Output of a DFT surrogate for real and hypothetical materials (not calculations):

crystal  theory  work of adhesion W_adh for rigid separation [J/m2]
1L ZrSe₂ supported on Hf(101̄0)  ML-r²SCAN+rVV10  2.4
monolayer WSe2 on Ni(100)  ML-r²SCAN+rVV10  1.2
1L WSSe (S side down) supported on Ru(101̄1)  ML-r²SCAN+rVV10  1.6
1L BiOI supported on Tl(0001)  ML-r²SCAN+rVV10  0.4